At the ML-PBEsol level, ScPt2Zn2 in P2_1/m shows a predicted electronic band gap of 0.00 eV.
According to ML-r2SCAN, Ca6YAg in P-31c has a predicted electronic band gap of 0.00 eV.
According to ML-r2SCAN, In2B4O9 in P-3c1 has a predicted electronic band gap of 4.16 eV.
At the ML-r2SCAN level, Co4GeMn in C2/c shows a predicted electronic band gap of 0.00 eV.